ML-r2SCAN+rVV10 predicts that S15H12ClNO [P2_1, no. 4] has a mean electron effective mass of 4.3 electron masses.
ML-r2SCAN+rVV10 predicts that Sr3As4O12Br2 [P-3m1, no. 164] has a mean electron effective mass of 0.44 electron masses.
ML-r2SCAN+rVV10 gives RbMg(NH)(NH2) [Pnma, no. 62] a mean electron effective mass of 0.38 electron masses.
ML-r2SCAN, over all directions predicts that Ba3Sc7Si4Ag3S23 [P-3m1] has a mean electron effective mass of 1.38 electron masses.
ML-r2SCAN+rVV10 gives Cs2MgSi4Ge3Te13 [P21/m] a mean electron effective mass of 0.66 electron masses.
ML-DFT-r2SCAN gives Zn3MnSe4 [I-42m] a mean electron effective mass of 0.173 electron masses.
ML-DFT-r2SCAN gives BeAs2 [P2_1/c, no. 14] a mean electron effective mass of 0.44 electron masses.
ML-DFT-r2SCAN gives K2NaAgSn2F12 [Pna2_1, no. 33] a mean electron effective mass of 0.66 electron masses.
ML-r2SCAN+rVV10 predicts that C5H6Ta2Se2 [Ibam] has a mean electron effective mass of 2.07 electron masses.
ML-r2SCAN+rVV10 gives Cs3RbNa2As2 [P3m1] a mean electron effective mass of 0.199 electron masses.
ML-r2SCAN+rVV10 predicts that YAgSeS [Cm] has a mean electron effective mass of 0.47 electron masses.
ML-r2SCAN+rVV10 predicts that K2Mg6In2GeSe14 [Cc] has a mean electron effective mass of 1.07 electron masses.
ML-r2SCAN+rVV10 predicts that Ba3OSe2 [C2/c] has a mean electron effective mass of 0.60 electron masses.
ML-r2SCAN+rVV10 predicts that Tl2TeSe4 [C2/m, no. 12] has a mean electron effective mass of 0.231 electron masses.
ML-r2SCAN+U predicts that Ni2Ta2VO8 [C2/c, no. 15] has a mean electron effective mass of 6.6 electron masses.
ML-r2SCAN+rVV10 predicts that AgAsSe4 [C2/c] has a mean electron effective mass of 0.71 electron masses.
ML-r2SCAN+rVV10 gives CsCuH14C20Br5 [P2_1, no. 4] a mean electron effective mass of 9.3 electron masses.
ML-r2SCAN+rVV10 predicts that K2GaSb2 [Pnma, no. 62] has a mean electron effective mass of 0.80 electron masses.
ML-r2SCAN+rVV10 predicts that C12H12N4 [P2_1/c, no. 14] has a mean electron effective mass of 3.5 electron masses.
ML-r2SCAN+rVV10 predicts that C16H14O2 [P21212] has a mean electron effective mass of 4.9 electron masses.
ML-DFT-r2SCAN gives Cs2K2SrTi2O7 [Cmmm, no. 65] a mean electron effective mass of 1.61 electron masses.
ML-r2SCAN+U predicts that Sr6InAs(BO3)6 [R-3, no. 148] has a mean electron effective mass of 3.3 electron masses.
ML-DFT-r2SCAN gives BeGeF6 [R-3m, no. 166] a mean electron effective mass of 0.72 electron masses.
ML-DFT-r2SCAN predicts that Ag3Sc3TiS8 [R-3m, no. 166] has a mean electron effective mass of 1.72 electron masses.